Provenance: each value below was estimated by a machine-learned model emulating the named method, and none was calculated or measured. Some random noise has been added.

For the pair binding energy (energy of the isolated neutral defects minus that of the neutral pair) of a defect pair in SiC (F-43m) with Se on the C sublattice next to the Te-on-C substitution, estimated HSE06 yields -0.1 eV.
Note on a pair of adjacent defects in Si2N2O comprising substitutional Mo on the N site and a vacancy left by a missing N atom: binding energy (cost of moving the two defects far apart, all species neutral) with estimated HSE06 is 2.5 eV.
For one Al atom in an interstitial position directly beside Cl substituting for O in β-Ga2O3, estimated HSE06 gives the binding energy (energy released when two neutral defects form a neutral pair) as about -1.8 eV.
Applied to a pair of adjacent defects in Cu2O (Pn-3m) comprising the Au_i defect and Re at a site normally held by Cu, estimated HSE06 gives the pair binding strength (energy by which the neutral pair lies below its separate neutral constituents) as 2.14 eV.
Here the defect-pair binding energy for the Hf_i defect and an extra B atom between lattice sites side by side in zinc-blende BAs (remark: all defects neutral) is given by estimated HSE06 as 1.6 eV.
For the association energy (energy released on pairing, with all species neutral) for Co substituting for C in the first coordination shell of a vacant lattice site in C (Fd-3m), the estimated HSE06 value is about 5.8 eV.
Using estimated HSE06, we find that the defect-pair binding energy (all species neutral, positive for attraction) for the 1NN complex of Pt at an interstitial site with Bi at a site normally held by P in zinc-blende InP is -0.05 eV.
Entry for the Si_Te substitutional defect next to O at an interstitial site in zinc-blende ZnTe (remark: all defects neutral): estimated HSE06 pair binding energy = about 3.2 eV.
Estimated HSE06 | the first-neighbour pair formed by the Sb_Ga substitutional defect and Co on the Ga sublattice in wurtzite GaN | pairing energy (isolated neutral defects minus neutral pair, positive if bound) | 1.13 eV
For a system consisting of H substituting for C and the Pt_Si substitutional defect on neighbouring sites in 3C-SiC, the estimated HSE06 neutral binding energy (referenced to the two isolated neutral defects, positive if pairing is favoured) is 4.09 eV.
Estimated neutral-state binding energy for a complex of B on the Hf sublattice and substitutional La on the Hf site at nearest-neighbour separation in monoclinic HfO2 (estimated HSE06): about 1.14 eV.
Estimated HSE06 binding energy (cost of moving the two defects far apart, all species neutral) for the first-neighbour pair formed by the H interstitial and a single Ta interstitial in bulk hexagonal BN: 2.6 eV.
